hexagonal C(0001) contact on MgPSe$_3$(0001) by ML-r2SCAN+rVV10 with HSE06 band edges (remark: this method failed a lab check) -> Schottky barrier to the conduction band 0.81 eV
Fd-3m LaPt2(100) on P63mc InN(10-10) by ML-r2SCAN+rVV10 with HSE06 band edges (remark: this method failed a lab check) -> Schottky barrier to the conduction band -0.66 eV
Fm-3m Al(100) on Pmn21 Cu2HgSiS4(010) by ML-r2SCAN+rVV10 with HSE06 band edges (remark: this method failed a lab check) -> Schottky barrier to the conduction band 0.28 eV
I41md NbAs(001) on R3m BaTiO3(11-20) by ML-r2SCAN+rVV10 with HSE06 band edges (remark: this method failed a lab check) -> Schottky barrier to the conduction band 0.24 eV
HoTl(100) contact on InP(110) by ML-r2SCAN+rVV10 with HSE06 band edges (remark: this method failed a lab check; 4f levels left out) -> Schottky barrier to the conduction band 0.34 eV
HoHg(110) contact on InSb(110) by ML-r2SCAN+rVV10 with HSE06 band edges (remark: this method failed a lab check; 4f levels left out) -> Schottky barrier to the conduction band -0.29 eV
δ-NbN(100) contact on NaO(10$\bar{1}$0) by ML-r2SCAN+rVV10 with HSE06 band edges (remark: this method failed a lab check) -> Schottky barrier to the conduction band 1.23 eV
Pm-3m LaPb3(100) on Fm-3m NaH(100) by ML-r2SCAN+rVV10 with HSE06 band edges (remark: this method failed a lab check) -> Schottky barrier to the conduction band 1.58 eV